Neural-network predictions for real and hypothetical materials (not simulated directly).

| formula | symmetry | system | theory | remark | ionisation energy [eV] |
|---|---|---|---|---|---|
| (0 1 0) KNbO3 surface | Pbcm, no. 57 | from the bulk band edges | ML-HSE06 | - | 5.7 |
| (0001) RbPt2Se3 surface | P-3m1, no. 164 | from the bulk band edges | ML-r²SCAN | - | 3.3 |
| (5 3 -3) FeSnF6 surface | C2/m, no. 12 | from the bulk band edges | ML-r²SCAN+U | - | 6.8 |
| (1 0 0) SrTi6O13 surface | P-1, no. 2 | from the bulk band edges | ML-r²SCAN | - | 7.4 |
| MgGaON | Pca21 | (010) surface, from the bulk band edges | ML-HSE06 | - | 5.6 |
| (1 1 0) Rb3Rh(PSe4)2 surface | C2/m, no. 12 | from the bulk band edges | ML-HSE06 | - | 5.1 |
| BeAl2O4 | Fd-3m | (311) surface, from the bulk band edges | ML-r²SCAN | - | 7.7 |
| (1 0 -1) ordered Bi2Se1.5Te1.5 surface | P21/m, no. 11 | from the bulk band edges | ML-HSE06 | - | 5.3 |
| (1 0 0) La2W3O12 surface | P-1, no. 2 | from the bulk band edges | ML-HSE06 | - | 8.4 |
| (10-10) GdAgO2 surface | P63/mmc, no. 194 | from the bulk band edges | ML-r²SCAN | - | 5.5 |
| (0 1 1) MgBAsO5 surface | P21/c, no. 14 | from the bulk band edges | ML-r²SCAN | - | 8.1 |
| (0001) Mg2Pt3O8 surface | R-3m, no. 166 | from the bulk band edges | ML-HSE06 | - | 6.1 |
| (1 1 4) Al2V4O13 surface | C2/m, no. 12 | from the bulk band edges | ML-HSE06 | - | 8.9 |
| (2 2 1) ErAgTe2 surface | P-421m, no. 113 | from the bulk band edges | ML-r²SCAN+rVV10 | 4f levels left out | 5.1 |
| (1 1 4) ZnPtF4 surface | I4/mcm, no. 140 | from the bulk band edges | ML-r²SCAN | - | 6.8 |
| (0 1 0) LaInTe3 surface | Pnma, no. 62 | from the bulk band edges | ML-HSE06 | - | 5.1 |
| SrLaAgTe3 | Cmcm | (010) surface, from the bulk band edges | ML-r²SCAN+rVV10 | - | 3.8 |
| BMnO(PO4) | P21/c, no. 14 | (1 0 -1) surface plane, from the bulk band edges | ML-HSE06 | - | 7.4 |
| (0001) HfO2 surface | R-3m, no. 166 | from the bulk band edges | ML-r²SCAN+rVV10 | - | 7.9 |
| (0 0 1) C12H6O4·2H2O surface | P-1, no. 2 | from the bulk band edges | ML-HSE06 | - | 6.2 |
| (1 1 0) K2Li2CeO4 surface | C2/m, no. 12 | from the bulk band edges | ML-r²SCAN | - | 3.7 |
| (1 1 0) BiGeSbO5 surface | Cc, no. 9 | from the bulk band edges | ML-HSE06 | - | 6.5 |
| Mg3Hf2O7 | Cmcm | (110) surface, from the bulk band edges | ML-HSE06 | - | 6.9 |
| (0 1 -1) TbGa7O12 surface | P-1, no. 2 | from the bulk band edges | ML-HSE06 | 4f levels left out | 8.4 |
| (1 1 1) CaSc2S4 surface | Fd-3m, no. 227 | from the bulk band edges | ML-HSE06 | - | 5.0 |
| (2 1 3) Cs2CoF6 surface | I4/mmm, no. 139 | from the bulk band edges | ML-HSE06 | - | 9.2 |
| CaZrF6 | R-3 | (10-14) surface, from the bulk band edges | ML-r²SCAN+U | - | 10.4 |
| (1 0 0) KMgPN4·H2N surface | Pmn21, no. 31 | from the bulk band edges | ML-HSE06 | - | 4.9 |
| Li2Y2MgZnW2N8 | P-1 | (2-10) surface, from the bulk band edges | ML-HSE06 | - | 5.3 |
| HgAlO2 | P63/mmc | (10-10) surface, from the bulk band edges | ML-HSE06 | - | 6.0 |
| (0 1 0) P5Rh5Se8S12 surface | P-1, no. 2 | from the bulk band edges | ML-r²SCAN+rVV10 | - | 5.9 |
| Rb4Sc4UP2S14 | Pbca | (100) surface, from the bulk band edges | ML-HSE06 | - | 5.0 |